Estimates, from a fitted model

Columns: ML-estimated electron affinity [eV]; ML-estimated Debye temperature θ_D [kelvin]; ML-estimated band gap [eV]
Cs2SrSnF6: 0.8 200 5.1
Zn3B2Se3S3: 3.5 260 3.1
Yb2Te3 (ytterbium telluride): 3.9 170 0.9
Zr4HgZnSe4N4: 4.1 300 1.3
Y0.96Gd0.04PO4: 1.2 550 8.4
Ca2B2S5: 2.8 340 3.5
Si3P4: 4.3 490 1.3
KAu: 2.0 150 1.8
Cs4HoSn2As5 (cesium holmium tin arsenide): 1.7 150 0.9
H2O0.7S0.3: 2.0 310 5.6
Cu3As0.5Sb0.5S4: 4.9 310 1.0
K3Se5Zn2Bi: 2.9 190 1.8
I2O7: 6.3 270 3.1
Ga3P: 4.0 310 1.0
Al2HgH2I2N: 3.2 150 3.1
In0.9438Sb0.0292Te: 4.2 160 0.56
SnH8C3NCl9: 3.1 190 4.1
CsK2P (cesium potassium phosphide): 0.9 170 1.1
ordered Rb0.25Li0.75Cl: 0.71 280 8.4
S0.95Se0.05: 3.6 180 2.6
TeS2.85Se0.15: 4.2 170 1.9
Cs2PdPtBr8 (cesium palladium platinum bromide): 4.6 110 1.4
XeCl2: 3.6 120 3.1
BaAg2SnO4 (barium silver tin oxide) [I222]: 3.8 230 2.0
Pb0.9Ba0.1S (lead barium sulfide): 3.4 200 0.9
H5Cu2SC3N4Cl2: 3.5 260 2.7
Cl2O5: 3.3 210 4.5
Mg3In2Sb2P2: 3.8 240 1.0
RbSrBr3 (rubidium strontium bromide): 1.1 150 6.3
Na0.94Rb0.06Cl (sodium rubidium chloride): 0.68 300 8.3
intermetallic CsAg: 1.7 95 2.3
HgSi2N4H4Cl2: 3.4 260 3.7